Machine-learning estimates, not calculations

polar orthorhombic HfO2, Zr occupying one Hf site directly beside substitutional K on the Hf site / ML-HSE06 (remark: shallow levels aren't counted) / location of ε(0/-1) above the valence band edge: 1.03 eV